Surrogate-model predictions

According to ML-estimated r²SCAN+rVV10, R-3m RbTmO2(10-14) on P63/mmc WS2(0001) has a W_sep of 0.42 J/m^2.
At the ML-estimated r²SCAN+rVV10 level, Fm-3m TaC(100) on P-4m2 AlInP2(112) [zincblende (110)] (remark: this method failed a lab check: work of separation) shows a W_sep of 1.01 J/m^2.
According to ML-estimated r²SCAN+rVV10, I4/mmm BaO2(110) on R-3m CdCN2(01-12) has a W_sep of 0.58 J/m^2.
According to ML-estimated r²SCAN+rVV10, Nb4AlC3(0001) on a Nb2O5(100) substrate (remark: this method failed a lab check: work of separation) has a W_sep of 2.91 J/m^2.
At the ML-estimated r²SCAN+rVV10 level, SrTiN2(001) on a CuScO2(11-20) substrate shows a W_sep of 1.71 J/m^2.
At the ML-estimated r²SCAN+rVV10 level, tetragonal MoO2(001) on a Nb5Ge3(110) substrate shows a W_sep of 3.3 J/m^2.
At the ML-estimated r²SCAN+rVV10 level, ZrN(100) on a Ti4O5(001) substrate shows a W_sep of 2.14 J/m^2.
According to ML-estimated r²SCAN+rVV10, ScTe(10-13) on a Pt(100) substrate has a W_sep of 4.15 J/m^2.
At the ML-estimated r²SCAN+rVV10 level, WS2(0001) on a CaCl2(010) substrate shows a W_sep of 0.15 J/m^2.
At the ML-estimated r²SCAN+rVV10 level, R-3m LiRhO2(0001) on P63/mmc MoS2(0001) shows a W_sep of 0.42 J/m^2.
At the ML-estimated r²SCAN+rVV10 level, ZrH2(101) on a trigonal SiO2(10-10) substrate (remark: this method failed a lab check: work of separation) shows a W_sep of 2.45 J/m^2.
At the ML-estimated r²SCAN+rVV10 level, β-W(110) on a MoGe2(001) substrate shows a W_sep of 4.59 J/m^2.
At the ML-estimated r²SCAN+rVV10 level, Pnma MoGe2(101) on Pnma NiGe(011) shows a W_sep of 2.89 J/m^2.
According to ML-estimated r²SCAN+rVV10, P63/mmc Mg(10-10) on Pm-3m Ni3Si(110) has a W_sep of 3.27 J/m^2.
According to ML-estimated r²SCAN+rVV10, NbAu2(11-20) on a CuS2(100) substrate has a W_sep of 2.22 J/m^2.
At the ML-estimated r²SCAN+rVV10 level, TiW(100) [bcc (100)] on a Bi2Te3(0001) substrate (remark: this method failed a lab check: work of separation) shows a W_sep of 2.26 J/m^2.